# Surrogate-model predictions

At the ML-r2SCAN+rVV10 level, amorphous 48.8SnO2-34.9ZnO-16.3In2O3 (mol%) (remark: a learned potential made the glass) shows a Young's modulus of 114 GPa.
According to ML-r2SCAN+U, Sc6CrFeO12 (P-6m2) (calculated at 300 K) has a phonon thermal conductivity of the isotopically pure crystal of 10.6 W/(m·K).
According to ML-r2SCAN, H_i in cubic diamond (carbon) (remark: further charges may be stable) has a trap level Et − Ev (+1/0) of 1.30 eV.
At the ML-r2SCAN level, Ba2TeSe5 (Cm) shows a mean κ_lat at room temperature with no phonon–isotope scattering (r2SCAN phonon BTE) of 0.71 W/(m·K).
At the ML-r2SCAN+rVV10 level, orthorhombic barium metaniobate (001) grown on ilmenite-type calcium stannate (10-14), fit 2 (remark: this method failed a lab check) shows an ideal work of separation of 1.44 J m⁻².
At the ML-r2SCAN+U level, Ca2FePtO6 (C2/m) shows a plasma frequency of 1.49 eV.
At the ML-HSE06 level, Cd2CaCl6 (P-3) shows an estimated bandgap of 5.18 eV.
According to ML-r2SCAN, CuGaSeS (Pmm2) has a bulk modulus K of 78 GPa.
According to ML-r2SCAN+rVV10 with HSE06 band edges, a niobium nitride (100) contact to 1L-MoSe2 (remark: this method failed a lab check) has a φBn of 0.33 eV.
According to ML-r2SCAN, a-Si0.54Ti0.37Ta0.09O1.487N0.372 (remark: a learned potential made the glass) has an energy of formation of -2.52 eV atom⁻¹.
According to ML-r2SCAN, Sr10Ti3C2O9 (C2/m) has a G-modulus of 46.6 GPa.
According to ML-r2SCAN, OsTc7N4 (P-3m1) has a bulk modulus K of 360 GPa.
According to ML-r2SCAN, K6ZnAl4Ge17Si12 (F-43m) has a G-modulus of 48.1 GPa.
At the ML-r2SCAN+U level, La2CuPtO6 (C2/m) shows an estimated bandgap of 1.21 eV.
According to ML-r2SCAN, crystalline Ti3Zn on amorphous ZrO2 (remark: a learned potential made the glass; this method failed a lab check) has an EWF of 3.65 eV.
At the ML-r2SCAN+rVV10 level, amorphous Ca41Al36Sb23 oxynitride with 23% N (remark: a learned potential made the glass) shows a formation energy E_f of -2.45 eV atom⁻¹.
According to an ML model of a learned potential, amorphous Si48Al33Y19 oxide has a mass density of 2.99 g/cm3.
At the ML-r2SCAN level, TaV2 deposited on InGaP2(001) shows a specific interfacial energy of -0.37 J m⁻².
At the ML-HSE06+SOC level, In0.5625Al0.3125Ga0.125As/Al0.625Ga0.375As0.5625P0.4375 on GaAs(001) (remark: this method failed a lab check) shows a valence band step from the second layer to the first layer of 0.51 eV.
At the ML-r2SCAN+rVV10 level, a-As28Si13Te59 (remark: a learned potential made the glass) shows a formation energy E_f of 0.07 eV atom⁻¹.
At the ML-r2SCAN+rVV10 level, amorphous Si42Hf34Al24 oxynitride with 22% N (remark: a learned potential made the glass) shows a Young's modulus of 131 GPa.
According to ML-r2SCAN, amorphous Al58Si16Sc14Mg12 oxide (remark: a learned potential made the glass) has an estimated gap with tail states of 4.23 eV.
According to ML-r2SCAN, Nb4Ir5Mg3 (Pm) has a plasma frequency of 3.17 eV.
At the ML-r2SCAN+rVV10 level, the (010) surface of K2NaAgSe2 (Ibam) shows a valence band maximum below the vacuum level of 3.13 eV.
At the ML-r2SCAN level, K2VSbSe2S3 (Pm) shows a high-frequency dielectric constant of 4.66.
According to ML-r2SCAN, the (100) surface of Al4Si2C5 (P21/c) (from the bulk band edges) has a valence band maximum below the vacuum level of 4.52 eV.
According to ML-r2SCAN+rVV10 with HSE06 band edges, P_Se in MgGa4P4Se (R3m) (in the growth environment that most promotes this defect) (remark: further charges may be stable) has an energy of defect formation with the Fermi level at the gap centre of -0.03 eV.
At the ML-HSE06 level, Sr9Y8Lu4O27 (P-3m1) shows an estimated bandgap of 4.61 eV.
At the ML-r2SCAN with HSE06 band edges level, Mn_Nb in Sr2NbN3 (C2/c) (remark: further charges may be stable) shows a trap level Et − Ev (0/-1) of 2.07 eV.
At the ML-r2SCAN with hybrid band edges level, the Ta0.6Al0.4Se1.8N0.2/gallium nitride interface (remark: a learned potential made the glass; this method failed a lab check) shows a conduction band step from the semiconductor to the insulator of 0.98 eV.
At the ML-r2SCAN level, the (01-12) surface of Ba5Fe3BiO11 (R32) shows a valence band maximum below the vacuum level of 3.47 eV.
According to ML-r2SCAN, Y2PtAg (Pmc21) has a plasma frequency of 3.22 eV.